# Surrogate-model predictions for real and hypothetical materials (not calculations)

We ran ML-DFT (r2SCAN) on a-Co$_{48}$Hf$_{23}$P$_{29}$ (remark: a learned potential made the glass; the modulus is about 15% above a fully relaxed glass's) and found that its E is 174 GPa.
When InSe(0001) (P6$_3$/mmc) with a monoclinic TaAs$_2$(20-1) overlayer is calculated with ML-r2SCAN+rVV10 (remark: this method failed a lab check), the interface separation energy is 0.3 J m⁻².
We ran ML-r2SCAN with HSE06 band edges on Y$_5$Si$_3$/ZnSe(001) (remark: this method failed a lab check) and found that its n-type Schottky barrier is 0.5 eV.
When a substitutional N impurity at the Te site in ordered MgTe$_{0.8}$S$_{0.2}$ (space group Immm) is calculated with ML-hybrid DFT (HSE06) (remark: further charges may be stable), the acceptor ionization energy (0/-) is 0.0 eV.
When an isolated Rh impurity in body-centered cubic tungsten is calculated with ML-DFT (r2SCAN), the ΔH$_{sol}$ (elemental solute reference) is 1.0 eV.
We ran ML-r2SCAN+rVV10 with HSE06 band edges on F-43m ErAuSn(110) on R-3m RbSmO2(10-14) (remark: 4f levels left out) and found that its band offset VBM(ErAuSn) − VBM(RbSmO$_2$) is 3.7 eV.
We ran ML-r2SCAN+rVV10 on amorphous Si53Al27Y20 oxynitride with 20% N (remark: a learned potential made the glass) and found that its E is 118 GPa.
When the interface of Al$_{0.0625}$Ga$_{0.9375}$As$_{0.5}$Sb$_{0.5}$ with In$_{0.25}$Al$_{0.75}$P$_{0.5}$Sb$_{0.5}$ on a (110) ZnS$_{0.3125}$Te$_{0.6875}$ substrate is calculated with ML-HSE06+SOC (remark: this method failed a lab check), the band offset VBM(Al$_{0.0625}$Ga$_{0.9375}$As$_{0.5}$Sb$_{0.5}$) − VBM(In$_{0.25}$Al$_{0.75}$P$_{0.5}$Sb$_{0.5}$) is 0.4 eV.
We ran ML-DFT (r2SCAN) on Br1 La4 O4 Sb1 (space group P2/m) and found that its electronic contribution to the dielectric constant from r2SCAN is 6.7.
When largely disordered CrMg on amorphous Al2O3 is calculated with ML-DFT (r2SCAN) (remark: a learned potential made the glass), the work per unit area to separate the interface without relaxation is 2.6 J m⁻².
We ran ML-DFT (r2SCAN) on the (310) surface of MnAg4 (space group I4/m) and found that its WF is 4.3 eV.
When Ta(110) on top of NbSi$_2$(11−21) (C40 structure) is calculated with ML-r2SCAN+rVV10 (remark: this method failed a lab check), the work of interfacial separation per unit area is 4.5 J m⁻².
When the (001) facet of AgMgBiS$_3$ (silver magnesium bismuth sulfide) (space group Cc) is calculated with ML-r2SCAN+rVV10, the γ$_{surf}$ is 0.5 J m⁻².
When TiH$_2$/Ge(111) is calculated with ML-r2SCAN with HSE06 band edges (remark: this method failed a lab check), the n-type Schottky barrier is 0.5 eV.
We ran ML-r2SCAN+rVV10 with HSE06 band edges on a cubic BaF$_2$(110)/rhombohedral Ca$_2$AsI(10-14) heterostructure and found that its band offset VBM(BaF$_2$) − VBM(Ca$_2$AsI) is -6.0 eV.
When the (010) facet of Fe$_{13}$Sn$_2$ intermetallic (space group P-1) is calculated with ML-DFT (r2SCAN), the γ$_{surf}$ is 1.8 J m⁻².
When melt-quenched amorphous Si$_{0.59}$Zn$_{0.41}$O$_{1.59}$ is calculated with ML-DFT (r2SCAN) (remark: a learned potential made the glass), the static dielectric constant is 6.5.
When GaS$_2$ (gallium sulfide) (space group Cc) is calculated with ML-r2SCAN+rVV10, the effective hole mass is 2.1 m_0.
When the interface of β-Ga$_{1.5}$In$_{0.5}$O$_3$ with β-Ga$_{1.75}$Al$_{0.25}$O$_3$ on a (010) β-Al$_{0.5}$Ga$_{1.5}$O$_3$ substrate is calculated with an ML model of a dielectric-dependent hybrid+SOC (remark: this method failed a lab check), the band offset VBM(β-In$_{0.5}$Ga$_{1.5}$O$_3$) − VBM(β-Al$_{0.25}$Ga$_{1.75}$O$_3$) is 0.1 eV.
We ran an ML model of the study of a defect (r2SCAN+rVV10, against HSE06's band edges, with one trapped carrier's self-interaction removed) on Mg on Cd's site in Cd4OS3 (space group Pmn21) (remark: further charges may be stable) and found that its formation energy of the defect with the Fermi level at mid-gap, under growth conditions that favour it is 0.8 eV.
When interstitial B in B1 Na3 Sb2 (space group P2$_1$/c) (optimal growth conditions for forming the defect) is calculated with ML-r2SCAN with HSE06 band edges (remark: further charges may be stable), the defect formation energy at mid-gap is 2.9 eV.
We ran ML-DFT (r2SCAN) on ZrRu on amorphous HfO2 (remark: a learned potential made the glass; this method failed a lab check) and found that its effective gate work function φ$_m$,eff is 3.7 eV.
We ran ML-r2SCAN+rVV10 on Cd1 Ge1 K2 Se4 (space group I-42m) and found that its formation energy per atom is -1.0 eV atom⁻¹.
When Sr$_2$BiTaO$_6$ (strontium bismuth tantalum oxide) (space group Fm-3m) is calculated with ML-DFT (r2SCAN), the effective hole mass is 0.4 m_0.